Estimated by a model fitted to DFT

ML-predicted r2SCAN+rVV10 run on Pm-3m Sc3InN(111) on Fm-3m Na2Se(111) (remark: this method failed a lab check: work of separation) finished: work of separation = 0.9 J/m²
ML-predicted r2SCAN+rVV10 run on MoP(0001)/Cs₂PtC₂(101̄0) stack (remark: this method failed a lab check: work of separation) finished: work of separation = 0.9 J/m²
ML-predicted r2SCAN+rVV10 run on Sc₅Si₃(101̄0)/Ag₂SO₄(011) stack (remark: this method failed a lab check: work of separation) finished: work of separation = 2.8 J/m²
ML-predicted r2SCAN+rVV10 run on Sb₂Te(0001)/hexagonal ZnS(101̄0) [4H polytype] stack (remark: this method failed a lab check: work of separation) finished: work of separation = 0.3 J/m²
ML-predicted r2SCAN+rVV10 run on Au(111)/GaF₃(0001) stack (remark: this method failed a lab check: work of separation) finished: work of separation = 0.5 J/m²
ML-predicted r2SCAN+rVV10 run on Ag₂F(101̄0)/TiRu(110) stack finished: work of separation = 3 J/m²
ML-predicted r2SCAN+rVV10 run on Cmcm HfGe2(001) on Fm-3m ScSe(100) finished: work of separation = 1.8 J/m²
ML-predicted r2SCAN+rVV10 run on MgO(110)–Ir(001) interface (remark: this method failed a lab check: a work of adhesion's change between two substrates) finished: work of separation = 2.1 J/m²